Surrogate-model predictions

[surrogate r2SCAN+rVV10] ruthenium (0001) in contact with baddeleyite-type zirconia (111) (remark: this method failed a lab check: a work of adhesion's change between two substrates): work of separation = 1.53 J/m²
[surrogate r2SCAN+rVV10] face-centered cubic platinum (100)/tetragonal zinc phosphide (001) stack (remark: this method failed a lab check: work of separation): work of separation = 3.18 J/m²